A fitted model's guesses for materials that may not exist (not first-principles results):

With ML-DD-RSH-CAM, we obtain for the point defect La_Zn in ordered ZnTe0.5Se0.5 (P-4m2, No. 115) (remark: further charges may be stable) an acceptor level (0/−1) above Ev of 2.42 eV.